* ScTi2Ir3 in P4/mmm: ML-r2SCAN meta-GGA reflectivity for light of wavelength 650 nm 55 %
* tetragonal FeNiBeZn in P4mm, No. 99: ML-r2SCAN meta-GGA reflectivity for light of wavelength 650 nm 59 %
* Mg8In2Ge in C2/m: ML-r2SCAN meta-GGA reflectivity for light of wavelength 650 nm 77 %
* hexagonal V4MgC2Sb in P-6m2, No. 187: ML-r2SCAN meta-GGA reflectivity for light of wavelength 650 nm 54 %
* Zr3NbO in Pm-3m: ML-r2SCAN meta-GGA reflectivity for light of wavelength 650 nm 62 %
* MgGeBi in Pnma: ML-r2SCAN+rVV10 reflectivity for light of wavelength 650 nm 56 %
* orthorhombic V3NiIr2 in Cmmm, No. 65: ML-r2SCAN meta-GGA reflectivity for light of wavelength 650 nm 63 %
* tetragonal Y2NiRh in P4/mmm, No. 123: ML-r2SCAN meta-GGA reflectivity for light of wavelength 650 nm 51 %
* Y2AuSi in P21/m: ML-r2SCAN meta-GGA reflectivity for light of wavelength 650 nm 50 %
* tetragonal Ga3Fe8Ge4Pt in P4/mmm, No. 123: ML-r2SCAN meta-GGA reflectivity for light of wavelength 650 nm 56 %
* orthorhombic Y2TlPb3 in Cmmm, No. 65: ML-r2SCAN meta-GGA reflectivity for light of wavelength 650 nm 65 %
* tetragonal ZrFe2Ir in I4mm, No. 107: ML-r2SCAN meta-GGA reflectivity for light of wavelength 650 nm 59 %
* tetragonal Ba2Sr2Li8InAgGe6 in P-4m2, No. 115: ML-r2SCAN meta-GGA reflectivity for light of wavelength 650 nm 36 %
* ScTa4AlGa7 in C2/m: ML-r2SCAN meta-GGA reflectivity for light of wavelength 650 nm 53 %
* tetragonal Al3Si4B4Rh10 in I4/mcm, No. 140: ML-r2SCAN meta-GGA reflectivity for light of wavelength 650 nm 48 %
* orthorhombic ZrTa5Nb2Ni3Pd3 in Pmmm, No. 47: ML-r2SCAN meta-GGA reflectivity for light of wavelength 650 nm 62 %
* Mg2CoSn2 in C2/m: ML-r2SCAN meta-GGA reflectivity for light of wavelength 650 nm 52 %
* Ti2Rh5Ge in P-31m: ML-r2SCAN meta-GGA reflectivity for light of wavelength 650 nm 56 %
* orthorhombic Pr3V20Ni5 in Amm2, No. 38: ML-r2SCAN meta-GGA reflectivity for light of wavelength 650 nm 63 %
* orthorhombic Pt3MoB7 in Cmcm, No. 63: ML-r2SCAN meta-GGA reflectivity for light of wavelength 650 nm 51 %
* SrZn2Au2 in I4/mmm: ML-r2SCAN meta-GGA reflectivity for light of wavelength 650 nm 70 %
* rhombohedral CaZr4Te8 in R-3m, No. 166: ML-r2SCAN+rVV10 reflectivity for light of wavelength 650 nm 40 %
* Bi2In2O7 in Fd-3m: ML-r2SCAN+U reflectivity for light of wavelength 650 nm 18 %
* LaNi2Ti3 in P6/mmm: ML-r2SCAN meta-GGA reflectivity for light of wavelength 650 nm 57 %
* tetragonal TiAg6Al in P4/mmm, No. 123: ML-r2SCAN meta-GGA reflectivity for light of wavelength 650 nm 63 %
* orthorhombic MgZrGaZn in Pmmm, No. 47: ML-r2SCAN meta-GGA reflectivity for light of wavelength 650 nm 49 %
* orthorhombic In5Mo in Cmmm, No. 65: ML-r2SCAN meta-GGA reflectivity for light of wavelength 650 nm 62 %
* tetragonal Er2ScTe2S2 in I4/mmm, No. 139: ML-r2SCAN+rVV10 reflectivity for light of wavelength 650 nm 23 %
* cubic Pt2TiIn in Fm-3m, No. 225: ML-r2SCAN meta-GGA reflectivity for light of wavelength 650 nm 47 %
* tetragonal Sc5Ba2Si2Cu in P4/mbm, No. 127: ML-r2SCAN meta-GGA reflectivity for light of wavelength 650 nm 47 %
* hexagonal Ba8TaAg2Ru7 in P-6m2, No. 187: ML-r2SCAN meta-GGA reflectivity for light of wavelength 650 nm 48 %
* MgNb3Al5FeAu in P4/mmm: ML-r2SCAN meta-GGA reflectivity for light of wavelength 650 nm 55 %